Within ML-r²SCAN+rVV10, Y4Mg2Co2Bi9Sb3 (P4/mmm) is found to have a minimum principal-axis bare plasma energy ħω_p,min of 1.65 eV.
Within ML-DFT-r2SCAN, AlIn3Co2Ni8 (P3m1) is found to have a minimum principal-axis bare plasma energy ħω_p,min of 3.42 eV.